These calculated values have been blurred a little, so none is exact.

For Al on Zr's site next to Hf on Zr's site in monoclinic ZrO2 (P21/c), the complex binding energy (neutral pair from neutral constituents, > 0 is attractive) expected from approximate HSE06 is about 0.0 eV.
Using approximate r2SCAN, we find that the segregation energy from bulk GaAs for Na_i at the GaAs/Ge(001) heterointerface (sheet concentration of 1.55×10¹⁴ atoms/cm²) is about -0.21 eV.
[approximate LDA (Quantum ESPRESSO, on a learned potential's structure)] The mean segregation energy ΔE_seg per point defect for a (10-13) grain boundary in Ru with S in hole 1 is about -0.6 eV.
If approximate r2SCAN+rVV10 is used for Sr3BiN(110) [Pm-3m] with a CaF2(110) [Fm-3m] overlayer, the resulting interface separation energy is about 1.01 J/m^2.
For a system consisting of a complex of S substituting for O and S substituting for O (S_O–S_O) in zincite (ZnO), the approximate HSE06 complex binding energy (neutral pair from neutral constituents, > 0 is attractive) is about 0.15 eV.
The approximate HSE06 ΔE_seg (bulk Si → interface) for Si0.5Ge0.5 on (001) Si with Al substitution for either Ge or Si at the interface (sheet concentration of 1.69×10¹⁴ atoms/cm²) (remark: the alloy is an ordered stand-in) is -0.31 eV.
Going by approximate HSE06, the complex binding energy (neutral pair from neutral constituents, > 0 is attractive) for S on O's site next to Zn on Ga's site in β-Ga2O3 (C2/m) should be 0.88 eV.
